compound; symmetry; system; functional; remark; result
monoclinic Al1 O4 W1; #12; vacancy-mediated O self-diffusion, ion charge: -2, path: the easiest; ML-r2SCAN+U on a learned potential's paths; -; activation energy for migration 1.26 eV
(0 2 1) orthorhombic K1 Li1 Na1 P7 surface; #61; -; ML-DFT (r2SCAN); -; surface energy σ 0.26 J m⁻²
hexagonal H1 O3 P1 Tl1; #194; -; ML-DFT (r2SCAN); -; predicted band-gap energy 4.40 eV
monoclinic C1 Fe2 Sc2 Si2; #12; -; ML-DFT (r2SCAN); without LO-TO splitting; top zone-centre optical mode 814 1/cm
orthorhombic F1 Pa2; #21; -; ML-r2SCAN+rVV10; -; compression modulus 107 GPa
amorphous Te42Se25Sn19Ge14; -; -; ML-r2SCAN+rVV10; a learned potential made the glass; formation energy per atom (E_form) -0.11 eV/atom
tetragonal Al1 Ba6 O8 Sr1; #140; -; ML-DFT (r2SCAN); without LO-TO splitting; top zone-centre optical mode 641 1/cm
amorphous Al79Mg21 oxide; -; -; ML-r2SCAN+rVV10; a learned potential made the glass; elastic modulus 147 GPa
amorphous Se45As33S13Si9; -; -; ML-r2SCAN+D3; a learned potential made the glass; formation energy per atom (ΔEf) -0.14 eV/atom
(1 1 1) cubic Al2 Mn1 surface; #225; -; an ML model of the study of adsorption in HSE06+D4 (starting from r2SCAN's structures); -; H adsorption energy (HSE06+D4) -0.41 eV
tetragonal magnesium germanium arsenide; #122; substitutional Cr on the Mg site; ML-hybrid DFT (HSE06); further charges may be stable; (+/0) charge transition level above the VBM 0.10 eV
Sr3Ag2P3; P-62m; (30-32) surface; ML-DFT (r2SCAN); -; surface energy σ 0.73 J m⁻²